Estimated by a model fitted to DFT

surrogate r²SCAN run on SiC (carborundum) (space group F-43m, no. 216), ruthenium diffusing interstitially, 3C, neutral finished: migration barrier = 2.66 eV
ML-predicted HSE run on wurtzite gallium mononitride (space group P6_3mc, no. 186), P_Ga–Cl_i center finished: binding energy (positive if they attract) (Fermi level at the conduction band's bottom) = 1.33 eV
surrogate HSE run on HfZrO4 (hafnium zirconate) (space group Pc, no. 7), Ga_O–O_i center, ordered alloy finished: binding energy (positive if they attract) (between neutral defects) = 3.32 eV
ML-estimated r²SCAN run on TiSi2 (titanium disilicide) (space group Fddd, no. 70), oxygen diffusing interstitially, C54 finished: migration barrier = 0.97 eV